These calculated values have been blurred a little, so none is exact.

When a boron–germanium defect pair (B_C–Ge_C) in cubic diamond (C) is treated with approximate HSE06 hybrid DFT, the association energy (> 0 is attractive) for neutral defects is about 0.63 eV.
When an indium–sodium defect pair (In_Cd–Na_Cd) in zincblende CdTe (No. 216) is treated with approximate HSE06 hybrid DFT, the association energy (> 0 is attractive) for neutral defects is 2.0 eV.
Property: association energy (> 0 is attractive) for neutral defects; system: F on C's site next to interstitial O in 4H-SiC (P63mc); approximate HSE06 hybrid DFT value: 5.4 eV.
As for a copper–hydrogen defect pair (Cu_Ga–H_i) in zincblende GaAs, the association energy (> 0 is attractive) for neutral defects with approximate HSE06 hybrid DFT comes out at 2.25 eV.
The predicted association energy (> 0 is attractive) for neutral defects for a phosphorus–zirconium defect pair (P_Si–Zr_Si) in alpha-quartz SiO2, using approximate HSE06 hybrid DFT, is 0.97 eV.
In the case of a calcium–silicon defect pair (Ca_Hf–Si_Hf) in monoclinic HfO2 (No. 14) (remark: the host may rearrange around Ca_Hf–Si_Hf(0); the host may rearrange around Ca_Hf(0)), the association energy (> 0 is attractive) for neutral defects from approximate HSE06 hybrid DFT is about 1.9 eV.
The approximate HSE06 hybrid DFT result for the association energy (> 0 is attractive) for neutral defects of N on O's site next to a vacancy of Ga in InGaZnO4 (P2/m, an ordered alloy) (remark: the host may rearrange around N_O–v_Ga(0); the host may rearrange around v_Ga(0); v_Ga can rearrange into a lower defect) is 3.57 eV.
Entry for a tin–fluorine defect pair (Sn_Ga–F_i) in wurtzite GaN (remark: F_i can rearrange into a lower defect): approximate HSE06 hybrid DFT association energy (> 0 is attractive) for neutral defects = about 3.5 eV.
For a fluorine–hydrogen defect pair (F_O–H_i) in rhombohedral LaAlO3, the association energy (> 0 is attractive) for neutral defects at the approximate HSE06 hybrid DFT level of theory is 3.22 eV.
Here the association energy (> 0 is attractive) for neutral defects for W on In's site next to Zn on Ga's site in InGaZnO4 (P2/m, an ordered alloy) is given by approximate HSE06 hybrid DFT as about 2.7 eV.
If you need the association energy (> 0 is attractive) for neutral defects for an arsenic–boron defect pair (As_Si–B_Ge) in zincblende SiGe (No. 216, ordered alloy structure), approximate HSE06 hybrid DFT gives about 1.4 eV.
Turning to Al on Ti's site next to F on O's site in tetragonal SrTiO3 (I4/mcm) (remark: sensitive to the host's soft mode; the perfect host can distort, which the reference lacks), the approximate HSE06 hybrid DFT association energy (> 0 is attractive) for neutral defects amounts to about 3.64 eV.
At the approximate HSE06 hybrid DFT level, the association energy (> 0 is attractive) for neutral defects for an indium–sulfur defect pair (In_Si–S_Si) in c-Si is about 2.34 eV.
Density functional theory with approximate HSE06 hybrid DFT puts the association energy (> 0 is attractive) for neutral defects for a phosphorus–tin defect pair (P_Si–Sn_Si) in alpha-quartz SiO2 (No. 154) at about 2.4 eV.
